Approximate values from a learned model for possibly hypothetical materials (not calculations)

ML-r2SCAN run on Ba5Ag in Cm finished: visible transmittance T_vis at a film thickness of 10 nm = 49.3 %
ML-r²SCAN+rVV10 run on Sr₃La₄Yb₂SbP₆ in P4̄3m finished: visible transmittance T_vis at a film thickness of 10 nm = 53.3 %
ML-r2SCAN run on Na3MgAs in P4/nmm finished: visible transmittance T_vis at a film thickness of 10 nm = 54.6 %
ML-r2SCAN run on W₄SnGeC₂ in P6̄m2 finished: visible transmittance T_vis at a film thickness of 10 nm = 25.4 %
ML-r2SCAN run on HfNi5Be2 in Immm finished: visible transmittance T_vis at a film thickness of 10 nm = 19.0 %
ML-r2SCAN run on In3Ga12Zr in P4/mmm finished: visible transmittance T_vis at a film thickness of 10 nm = 9.9 %
ML-r2SCAN run on VTiNiRh in Pmmm finished: visible transmittance T_vis at a film thickness of 10 nm = 18.8 %
ML-r2SCAN run on Cd4TlAs3 in R-3m finished: visible transmittance T_vis at a film thickness of 10 nm = 22.6 %
ML-r2SCAN run on Ni₅RuPt₄ in Cmmm finished: visible transmittance T_vis at a film thickness of 10 nm = 16.2 %
ML-r2SCAN run on Ta₄NbCr₃ in Pmmm finished: visible transmittance T_vis at a film thickness of 10 nm = 18.7 %
ML-r2SCAN run on BaMgTl₂GaPd₁₄ in R3m finished: visible transmittance T_vis at a film thickness of 10 nm = 23.4 %
ML-r2SCAN run on Ag₂GeCo in Fm3̄m finished: visible transmittance T_vis at a film thickness of 10 nm = 22.7 %
ML-r2SCAN run on MgAg₂ZnGa₂ in P2₁/m finished: visible transmittance T_vis at a film thickness of 10 nm = 14.0 %
ML-r2SCAN run on V₂WCo₉ in R3m finished: visible transmittance T_vis at a film thickness of 10 nm = 7.78 %
ML-r2SCAN run on Rh₅As₄ in I4/m finished: visible transmittance T_vis at a film thickness of 10 nm = 21.5 %
ML-r2SCAN run on HfV₁₁ in Cmmm finished: visible transmittance T_vis at a film thickness of 10 nm = 20.0 %